Surrogate-model predictions

compound & functional & remark & work of separation [J/m²] \\
\hline
LiTl(100)/AgCd$_2$GaS$_4$(100) & ML-predicted r²SCAN+rVV10 & this method failed a lab check: work of separation & 1.3 \\
Co$_2$FeSi(111)/Cr$_3$C(010) & ML-predicted r²SCAN+rVV10 & - & 6.04 \\
PtS(100)/cubic ZrO$_2$(111) & ML-predicted r²SCAN+rVV10 & - & 1.02 \\
α-W(100)/NiMnSb(111) & ML-predicted r²SCAN+rVV10 & - & 4.26 \\
B$_6$P(10$\bar{1}$1)/Ag$_2$SeO$_4$(011) & ML-predicted r²SCAN+rVV10 & - & 2.28 \\
P6/mmm MgB2(10-11) on Fm-3m TaN(100) & ML-predicted r²SCAN+rVV10 & - & 2.41 \\
YGe(001)/MgB$_2$(10$\bar{1}$0) & ML-predicted r²SCAN+rVV10 & - & 2.57 \\
MgB$_2$(10$\bar{1}$1)/Ho(10$\bar{1}$0) & ML-predicted r²SCAN+rVV10 & - & 2.84 \\
TiB$_2$(10$\bar{1}$2)/LiZn(110) & ML-predicted r²SCAN+rVV10 & - & 2.71 \\
Sb(0001)/RuAl(100) & ML-predicted r²SCAN+rVV10 & - & 3.31 \\
Im-3m Fe(110) on Fm-3m HfC(100) & ML-predicted r²SCAN+rVV10 & - & 3.02 \\
ZrN(110) (rock salt type) with an Ag(001) overlayer & ML-predicted r²SCAN+rVV10 & this method has passed no lab check, and failed one on pairs that react & 2.11 \\
V$_3$Sb(100)/cubic NbN(100) & ML-predicted r²SCAN+rVV10 & - & 2.98 \\
P6/mmm LaCu2(10-11) on P6/mmm TaB2(10-12) & ML-predicted r²SCAN+rVV10 & - & 3.03 \\
Mo$_2$B(101) (CuAl2 type) with an Ir(111) overlayer & ML-predicted r²SCAN+rVV10 & this method has passed no lab check, and failed one on pairs that react & 5.18 \\
PrMg$_2$(100)/TiAl(001) & ML-predicted r²SCAN+rVV10 & - & 2.78 \\
Fm-3m Rb2S(111) on P-421m BaTe3(101) & ML-predicted r²SCAN+rVV10 & - & 0.3 \\
ThRh$_3$(111)/InSe(0001) [P6$_3$/mmc] & ML-predicted r²SCAN+rVV10 & this method failed a lab check: work of separation & 1.48 \\
TbTe(100)/Er(0001) & ML-predicted r²SCAN+rVV10 & - & 1.7 \\
HoRh(110)/Co$_2$Si(100) & ML-predicted r²SCAN+rVV10 & - & 3.8 \\
fcc Co(100)/ZnGeAs$_2$(100) & ML-predicted r²SCAN+rVV10 & this method failed a lab check: work of separation & 2.72 \\
TaSi$_2$(11$\bar{2}$1) (C40 type) with an Ir(001) overlayer & ML-predicted r²SCAN+rVV10 & this method has passed no lab check, and failed one on pairs that react & 5.32 \\
I4/mcm W5Si3(100) on P-6m2 WN(0001) & ML-predicted r²SCAN+rVV10 & - & 3.98 \\
BaZrO$_3$(100)/RbDyS$_2$(0001) & ML-predicted r²SCAN+rVV10 & - & 0.38 \\